Surrogate-model predictions

We ran estimated r2SCAN+rVV10 on Ba₂CaWO₆(101) grown on rhombohedral InSe(0001) and found that its interface separation energy is 0.4 J m-2.

We ran estimated r2SCAN+rVV10 on CrB(111) grown on SrNb₄O₆(001) and found that its interface separation energy is 1.6 J m-2.

When the MnP-type NiSi(210)/K(110) interface is calculated with estimated r2SCAN+rVV10 (remark: this method has passed no lab check, and failed one on pairs that react), the work of interfacial separation per unit area is 1.5 J m-2.

We ran estimated r2SCAN+rVV10 on IrO₂(100) grown on CoGe(001) and found that its interface separation energy is 2.9 J m-2.

When hexagonal Co(0001) grown on MnIr(112) is calculated with estimated r2SCAN+rVV10, the interface separation energy is 4.3 J m-2.

When HfMo₂(100) grown on Ir₃Si(001) is calculated with estimated r2SCAN+rVV10, the interface separation energy is 6 J m-2.

When the MnP-type PtSi(111)/K(110) interface is calculated with estimated r2SCAN+rVV10 (remark: this method has passed no lab check, and failed one on pairs that react), the work of interfacial separation per unit area is 1.3 J m-2.

When Pt₃Si(11-1) grown on TaSi₂(10-10) is calculated with estimated r2SCAN+rVV10, the interface separation energy is 3.9 J m-2.

We ran estimated r2SCAN+rVV10 on I4/m Nb5Se4(110) on Fm-3m KI(100) (remark: this method failed a lab check: work of separation) and found that its interface separation energy is 0.4 J m-2.

We ran estimated r2SCAN+rVV10 on PdGa(100) grown on V₅Si₃(100) and found that its interface separation energy is 3.8 J m-2.

When Bi(01-12) grown on TiO₂(101) (P4₂/mnm) is calculated with estimated r2SCAN+rVV10 (remark: this method failed a lab check: work of separation), the interface separation energy is 0.3 J m-2.

We ran estimated r2SCAN+rVV10 on HoMg(100) grown on CeO₂(110) (remark: this method failed a lab check: work of separation) and found that its interface separation energy is 3.1 J m-2.

When Na(110) on LaScO3(010) (orthorhombic perovskite structure) is calculated with estimated r2SCAN+rVV10 (remark: this method failed a lab check: a work of adhesion's change between two substrates), the work of interfacial separation per unit area is 1.1 J m-2.

When AuSn₄(001) grown on YOF(01-12) is calculated with estimated r2SCAN+rVV10 (remark: this method failed a lab check: work of separation), the interface separation energy is 0.5 J m-2.

When Fm-3m Fe3Al(100) on Fm-3m SrO(100) is calculated with estimated r2SCAN+rVV10 (remark: this method failed a lab check: work of separation), the interface separation energy is 1.3 J m-2.

We ran estimated r2SCAN+rVV10 on Pnma Ni3B(010) on I41/amd BaCu2O2(101) (remark: this method failed a lab check: work of separation) and found that its interface separation energy is 1.6 J m-2.

We ran estimated r2SCAN+rVV10 on TbZn(110) grown on TaAs₂(20-1) and found that its interface separation energy is 2.6 J m-2.

When Nb₃S₄(10-10) grown on BaPd(010) is calculated with estimated r2SCAN+rVV10, the interface separation energy is 1.2 J m-2.

We ran estimated r2SCAN+rVV10 on TaN(11-20) (P-62m) grown on YPt₂(111) and found that its interface separation energy is 2.9 J m-2.

We ran estimated r2SCAN+rVV10 on cubic NbN(100) grown on WN(0001) and found that its interface separation energy is 4.4 J m-2.

When Fm-3m Au(111) on P63/mmc K3P(10-10) is calculated with estimated r2SCAN+rVV10 (remark: this method failed a lab check: work of separation), the interface separation energy is 0.8 J m-2.

We ran estimated r2SCAN+rVV10 on ErMg(100) grown on NbRu(101) and found that its interface separation energy is 3.2 J m-2.

We ran estimated r2SCAN+rVV10 on Fm-3m TiN(100) on Imma SiB3(100) (remark: this method failed a lab check: work of separation) and found that its interface separation energy is 2.8 J m-2.

We ran estimated r2SCAN+rVV10 on the rock salt-type LiCl(110)/CuZn(110) interface (remark: this method failed a lab check: a work of adhesion's change between two substrates) and found that its work of interfacial separation per unit area is 0.4 J m-2.

We ran estimated r2SCAN+rVV10 on ThRh₃(111) grown on Mo₂N(001) and found that its interface separation energy is 3.4 J m-2.

We ran estimated r2SCAN+rVV10 on Cmcm YSi(010) on I4/mcm Co2B(101) and found that its interface separation energy is 3.3 J m-2.

When TaAs(001) grown on MgBe₂N₂(0001) is calculated with estimated r2SCAN+rVV10 (remark: this method failed a lab check: work of separation), the interface separation energy is 0.4 J m-2.

We ran estimated r2SCAN+rVV10 on PtSi(011) grown on NdHg(110) and found that its interface separation energy is 2.4 J m-2.

We ran estimated r2SCAN+rVV10 on P63mc Ru7B3(10-10) on Pnma ZrGe(001) and found that its interface separation energy is 3.6 J m-2.

When P4/mmm SrNb4O6(001) on P4/nmm BiOI(001) is calculated with estimated r2SCAN+rVV10 (remark: this method failed a lab check: work of separation), the interface separation energy is 1 J m-2.

When R-3m RbLaO2(10-14) on Pna21 ZnCl2(100) is calculated with estimated r2SCAN+rVV10, the interface separation energy is 1.1 J m-2.

When Ru₅Si₃(100) grown on CuAu(110) is calculated with estimated r2SCAN+rVV10, the interface separation energy is 3.2 J m-2.